Machine-learning estimates, not calculations

InGaZnO4 in P2/m, complex of a Si atom occupying a Ga site and a V_Ga vacancy, an ordered alloy; ML-predicted HSE06; reaction energy gain for Si_Ga(+1) + v_Ga(-3) → Si_Ga–v_Ga(-2): 1.39 eV